Note: every value here is a machine-learned estimate of the named method's result; none was calculated or measured. Some random noise has been added.

Density functional theory with ML-r2SCAN puts the relaxed separation work (lower of the values for leaving the impurity on the film or on the substrate) for Al3Sc(111)/Zr-ended ZrB2(0001) (aluminium diboride type) with 12.4 boron atoms per square nanometre between film and substrate (remark: not checked against measurements) at 3.11 J/m2.
We report the ML-r2SCAN+rVV10 work of separation (relaxed separated slabs minus the joined interface, per unit area, with the impurity on its preferred side) for an interface holding chlorine at an areal density of 2.8 nm^-2 between RuAl(110) and In2O3(110) (bixbyite structure) (remark: this method failed a lab check: a work of adhesion's change between two substrates) as 1.35 J/m2.
This section concerns HfO2(101) (tetragonal zirconia structure) coated with Cr(110), with 9.8e14 atoms/cm² of fluorine at the boundary (remark: this method failed a lab check: a work of adhesion's change between two substrates), whose relaxed interfacial work of separation in ML-r2SCAN+rVV10 is 1.33 J/m2.
Modelling Au(111) on TaSi2(11-21) (C40 type) with aluminum at 0.19 monolayer coverage trapped beneath the film (remark: not checked against measurements) with ML-r2SCAN, one finds that the relaxed film-substrate work of separation is 1.9 J/m2.
The predicted relaxed adhesion energy (work per area to split the interface, minimized over which surface keeps the impurity) for Ir(001) in contact with TiO2(100) (rutile structure) across an interface containing an amount of chromium equivalent to 0.55 ML (remark: this method failed a lab check: a work of adhesion's change between two substrates), using ML-r2SCAN+rVV10, is about 2.59 J/m2.
Going by ML-r2SCAN, the relaxed work of separation (impurity left on the energetically preferred surface) for In(101) on Nb-ended Nb2AlC(0001) (211 MAX type) with boron at a dose of 5.3e14 cm^-2 between them (remark: not checked against measurements) should be 2.6 J/m2.
Estimated film-substrate work of separation (including relaxation, with the impurity remaining on the surface where it is more stable) for the TiN(001)/WC-ended W2C(110) (ζ-Fe2N type) junction incorporating 7.5 boron atoms per square nanometre (remark: not checked against measurements) (ML-r2SCAN): 1.6 J/m2.
The ML-r2SCAN+rVV10 prediction for the interfacial work of separation (both surfaces relaxed, impurity retained by the one that binds it more strongly) of Ag(111) in contact with MgAl2O4(001) (spinel type) across an interface containing 1.4e15 atoms/cm² of oxygen (remark: this method failed a lab check: a work of adhesion's change between two substrates) is 0.57 J/m2.
Next is SiO2(110) (rutile structure) covered first with 7.1 atoms of hydrogen per square nanometre and then with Bi(0001) (remark: not checked against measurements), where ML-r2SCAN puts the film-substrate work of separation (including relaxation, with the impurity remaining on the surface where it is more stable) at 0.1 J/m2.
What does ML-r2SCAN+rVV10 give for the relaxed work of separation of a film of Ag(111) on Ta3N5(011) (pseudobrookite type) with 7.1 atoms/nm² of hydrogen at the interface (remark: this method failed its lab check)? 0.4 J/m2.
For the Ca(001)/Ga2O3(100) (β-gallia structure) interface with 2.3e14 atoms/cm² of chlorine (remark: not checked against measurements), the impurity-modified work of separation at the ML-r2SCAN level of theory is about 1.4 J/m2.
The ML-r2SCAN relaxed film-substrate work of separation for the Al(001)/VN(001) (rock salt type) junction incorporating hydrogen at 10.6 atoms per nm² (remark: not checked against measurements) is about 0.6 J/m2.
For an overlayer of Cu(111) on Pd2Si(0001) (Fe2P type) with 9.7e14 boron atoms per square centimetre at the buried interface (remark: not checked against measurements), the ML-r2SCAN work of separation after relaxation is 2.7 J/m2.
For reference, the ML-r2SCAN relaxed separation work for the TiAl(101)/Ti2N(101) (anti-rutile type) junction incorporating chromium impurities at 1.1e15 cm⁻² (remark: not checked against measurements) is 3.8 J/m2.
The ML-r2SCAN data give the impurity-modified work of separation for Bi(0001) on B-ended HfB2(0001) (aluminium diboride type) with 11.8 atoms/nm² of boron where the two meet (remark: not checked against measurements) as about 0.3 J/m2.
